# Estimates from a network trained on simulations for known or invented materials

| Formula | Space group | Theory | Result |
|---|---|---|---|
| monoclinic Ba3Si2N2 | P21/m | ML-r2SCAN+rVV10 | lowest plasma frequency 0.4 eV |
| trigonal Zn3MoCl6 | P-31c | ML-r2SCAN+U+rVV10 | zero point energy 31 meV/atom |
| K2HfPoS2 | Cmcm | ML-r2SCAN+rVV10 | volume 31 Å³ per atom |
| V5W2Mo4 | C2/m | ML-r2SCAN meta-GGA | permittivity at 633 nm (ε2) 28 |
| trigonal SrCu3Ni2O9 | P-3m1 | ML-r2SCAN+U | lead of parallel spins over the best other order 2 meV per magnetic atom |
| hexagonal Ta3Ge2C2 | P63/mmc | ML-r2SCAN meta-GGA | unscreened plasma energy of free electrons 5.0 eV |
| triclinic Sr2Zn7F18 | P-1 | ML-HSE06 hybrid DFT | electronic polarisability 23 Å³ per formula unit |
| Be2CO4 | I-42d | ML-HSE06 hybrid DFT | estimated least direct gap 8.3 eV |